Machine-learning estimates, not calculations

a cubic MgPd(110)/rhombohedral PtTe(0001) junction was studied in estimated r²SCAN+rVV10, where its work of separation W_sep equals 1.29 J m-2.

Within estimated r²SCAN+rVV10, a trigonal La2O2Se(01-11)/orthorhombic InBr(010) junction is found to have a work of separation W_sep of 0.39 J m-2.

Within estimated r²SCAN+rVV10, a fcc Cu(111)/cubic PdCu3(100) junction is found to have a work of separation W_sep of 3.4 J m-2.

a hexagonal Pt2B(0001)/zircon-type TbPO4(110) junction was studied in estimated r²SCAN+rVV10 (remark: this method failed a lab check: work of separation), where its work of separation W_sep equals 1.06 J m-2.

a tetragonal TiSb2(110)/tetragonal TiAl3(101) junction was studied in estimated r²SCAN+rVV10, where its work of separation W_sep equals 2.37 J m-2.

a D022 NbGa3(001)/orthorhombic NiSi(001) junction was studied in estimated r²SCAN+rVV10, where its work of separation W_sep equals 2.94 J m-2.

Within estimated r²SCAN+rVV10, Tl(0001) on Na2O(110) (antifluorite structure) (remark: this method failed a lab check: a work of adhesion's change between two substrates) is found to have a work of separation W_sep of 0.81 J m-2.

Within estimated r²SCAN+rVV10, a hexagonal LaZn5(10-10)/hexagonal Sr(10-10) junction is found to have a work of separation W_sep of 1.64 J m-2.

Within estimated r²SCAN+rVV10, P63/mmc Ti(10-10) on Cmce CoGe2(110) is found to have a work of separation W_sep of 4.55 J m-2.

a tetragonal CuAu(110)/tetragonal Th2N2Te(103) junction was studied in estimated r²SCAN+rVV10 (remark: this method failed a lab check: work of separation), where its work of separation W_sep equals 1.54 J m-2.

P4/nmm Ta2Se(001) on I4/mmm NbGa3(101) was studied in estimated r²SCAN+rVV10, where its work of separation W_sep equals 0.72 J m-2.

Within estimated r²SCAN+rVV10, a tetragonal CuAu(110)/cubic C(110) junction (remark: this method failed a lab check: work of separation) is found to have a work of separation W_sep of 2.73 J m-2.